Estimated by a model fitted to DFT

AlSb(100) on top of ZnTe(110) was studied in ML-r²SCAN+rVV10, where its work of separation equals 0.68 J/m². SiGe(110) on top of BiO₂(100) was studied in ML-r²SCAN+rVV10, where its work of separation equals 1.97 J/m². SrRuO₃(100) on top of LaNbO₄(010) was studied in ML-r²SCAN+rVV10 (remark: this method failed a lab check: work of separation), where its work of separation equals 1.35 J/m². Within ML-r²SCAN+rVV10, FeNi₃(100) on top of CaH₂(001) (remark: this method failed a lab check: work of separation) is found to have a work of separation of 1.8 J/m². Fm-3m Ir(100) on Im-3m V(100) was studied in ML-r²SCAN+rVV10, where its work of separation equals 6.4 J/m². Within ML-r²SCAN+rVV10, Co₂FeSi(100) on top of Bi₂GeO₅(110) (remark: this method failed a lab check: work of separation) is found to have a work of separation of 1.85 J/m². Fm-3m ThN(100) on P42/nmc ZrO2(101) was studied in ML-r²SCAN+rVV10 (remark: this method failed a lab check: work of separation), where its work of separation equals 1.54 J/m². Within ML-r²SCAN+rVV10, cubic PbTiO₃(100) on top of Cu₂CdGeTe₄(001) is found to have a work of separation of 0.66 J/m². Within ML-r²SCAN+rVV10, Au(111) on top of Fe(110) is found to have a work of separation of 3.23 J/m². Within ML-r²SCAN+rVV10, Mo₅Si₃(110) on top of V₅Si₃(110) is found to have a work of separation of 5.93 J/m². Within ML-r²SCAN+rVV10, CoSn₂(110) on top of Si(100) (remark: this method failed a lab check: work of separation) is found to have a work of separation of 2.25 J/m². Within ML-r²SCAN+rVV10, HfTe₃(001) on top of Pt(100) is found to have a work of separation of 1.89 J/m². Within ML-r²SCAN+rVV10, Pnma Sr2Ge(100) on Pmc21 AlGaN2(010) [wurtzite (10-10)] is found to have a work of separation of 1.59 J/m². Os(0001)/lithiophosphate-type Li₃PO₄(010) was studied in ML-r²SCAN+rVV10 (remark: this method failed a lab check: a work of adhesion's change between two substrates), where its work of separation equals 0.81 J/m². Within ML-r²SCAN+rVV10, PrPt₂(110) on top of CuGaSe₂(110) (remark: this method failed a lab check: work of separation) is found to have a work of separation of 1.82 J/m². Al₃Sc(111)/rock salt-type ZrN(110) was studied in ML-r²SCAN+rVV10 (remark: this method has passed no lab check, and failed one on pairs that react), where its work of separation equals 2.97 J/m².